ML-r²SCAN+rVV10 predicts that Al₃Sc(111) bonded to bixbyite-structured Y₂O₃(110) (remark: this method failed a lab check) has a work of separation of 1.22 J/m^2.
ML-r2SCAN gives the (001) surface of Mg10In7 in C2/m a WF of 3.88 eV.
ML-HSE06 predicts that Au vacancy in CsLiAu2 in I-42d (remark: further charges may be stable) has a donor level (0/+1) above Ev of 0.71 eV.
ML-r²SCAN with HSE06 band edges gives interstitial S in CdZnS2 in P-4m2 (remark: further charges may be stable) a donor level (0/+1) above Ev of 0.55 eV.
ML-HSE06 predicts that 56.4SiO₂·33.1MgO·6.1Al₂O₃·4.4Y₂O₃ glass (remark: a learned potential made the glass) has a predicted Eg (with band tails) of 5.55 eV.
ML-r2SCAN gives Fe7Si11 in Pbam a predicted electronic band gap of 0.00 eV.
ML-r2SCAN gives SrPt₅Ge₂ in Immm, #71 a rigidity modulus of 58 GPa.
ML-r2SCAN predicts that Zr3Pd2PtMn3 in P-62m has a bulk elastic modulus of 129 GPa.